V3Sn on 4H-SiC(0001) | ML-r2SCAN with HSE06 band edges (remark: this method failed a lab check) | barrier height Φ_Bn 0.88 eV
PdBi2 on GaN(0001) | ML-r2SCAN with HSE06 band edges (remark: this method failed a lab check) | barrier height Φ_Bn 0.71 eV
V3Pt on AlN(0001) | ML-r2SCAN with HSE06 band edges (remark: this method failed a lab check) | barrier height Φ_Bn 2.61 eV
YPd3 on SiGe(001) | ML-r2SCAN with HSE06 band edges (remark: this method failed a lab check) | barrier height Φ_Bn 0.65 eV
Pd3P on Si(001) | ML-r2SCAN with HSE06 band edges (remark: this method failed a lab check) | barrier height Φ_Bn 0.57 eV
La2Sb on Ge(001) | ML-r2SCAN with HSE06 band edges (remark: this method failed a lab check) | barrier height Φ_Bn 0.27 eV
ScNi on diamond(001) | ML-r2SCAN with HSE06 band edges (remark: this method failed a lab check) | barrier height Φ_Bn 4.08 eV
Sc5Pb3 on AlGaN2(10-10) | ML-r2SCAN with HSE06 band edges (remark: this method failed a lab check) | barrier height Φ_Bn 1.51 eV
Zr5Si3 on ZnO(10-10) | ML-r2SCAN with HSE06 band edges (remark: this method failed a lab check) | barrier height Φ_Bn -0.20 eV
YC2 on AlAs(110) | ML-r2SCAN with HSE06 band edges (remark: this method failed a lab check) | barrier height Φ_Bn 0.74 eV
AuPb2 on ZnO(000-1) | ML-r2SCAN with HSE06 band edges (remark: this method failed a lab check) | barrier height Φ_Bn 0.72 eV
Nb6C5 on AlGaN2(0001) | ML-r2SCAN with HSE06 band edges (remark: this method failed a lab check) | barrier height Φ_Bn 2.05 eV
HfGe on GaN(000-1) | ML-r2SCAN with HSE06 band edges (remark: this method failed a lab check) | barrier height Φ_Bn 0.67 eV
Ta2Ni on InP(001) | ML-r2SCAN with HSE06 band edges (remark: this method failed a lab check) | barrier height Φ_Bn 0.42 eV
Hf5Si3 on Ga2AsP(110) | ML-r2SCAN with HSE06 band edges (remark: this method failed a lab check) | barrier height Φ_Bn 0.91 eV
Ni2Ga3 on Si(111) | ML-r2SCAN with HSE06 band edges (remark: this method failed a lab check) | barrier height Φ_Bn 0.55 eV